Estimates for ideal, clean interfaces

At the ML-predicted r2SCAN+rVV10 level, Rh(111) grown on Sr(10-11) shows a work of separation of 2.69 J/m².
At the ML-predicted r2SCAN+rVV10 level, Bi2Ru2O7(100) grown on ZrC(100) shows a work of separation of 2.12 J/m².
At the ML-predicted r2SCAN+rVV10 level, Ir3Si(101) grown on ScB2(10-11) shows a work of separation of 4.43 J/m².
According to ML-predicted r2SCAN+rVV10, C2/c Nb2O5(111) on R-3m RbTbSe2(10-14) has a work of separation of 0.7 J/m².
According to ML-predicted r2SCAN+rVV10, ScPt(110) grown on MgAl2O4(110) (remark: this method failed a lab check: work of separation) has a work of separation of 1.8 J/m².
According to ML-predicted r2SCAN+rVV10, Rb2O(110) grown on BiSe2(100) has a work of separation of 1.18 J/m².
According to ML-predicted r2SCAN+rVV10, Hf3Si2(110) grown on TaS3(10-1) has a work of separation of 3.22 J/m².
At the ML-predicted r2SCAN+rVV10 level, Hf2Si(001) grown on BAs(100) (remark: this method failed a lab check: work of separation) shows a work of separation of 3.58 J/m².
According to ML-predicted r2SCAN+rVV10, Cu(100) grown on NaF(100) (remark: this method failed a lab check: work of separation) has a work of separation of 0.37 J/m².
At the ML-predicted r2SCAN+rVV10 level, YGe(111) grown on MgAl2Se4(0001) (remark: this method failed a lab check: work of separation) shows a work of separation of 0.41 J/m².
At the ML-predicted r2SCAN+rVV10 level, Th(111) grown on SnF3(111) (remark: this method failed a lab check: work of separation) shows a work of separation of 2.03 J/m².
At the ML-predicted r2SCAN+rVV10 level, BaTe2(112) grown on Cs2P3(001) shows a work of separation of 0.29 J/m².
At the ML-predicted r2SCAN+rVV10 level, PdTe(10-11) grown on NbAs(101) shows a work of separation of 1.94 J/m².
At the ML-predicted r2SCAN+rVV10 level, Ru(10-10) grown on AuI(001) (remark: this method failed a lab check: work of separation) shows a work of separation of 1.26 J/m².
At the ML-predicted r2SCAN+rVV10 level, Fm-3m Co2FeAl(111) on Pm-3m TbHg(100) shows a work of separation of 3.76 J/m².
At the ML-predicted r2SCAN+rVV10 level, Co2Si(100) grown on Ba2ZnBi2(010) (remark: this method failed a lab check: work of separation) shows a work of separation of 1.72 J/m².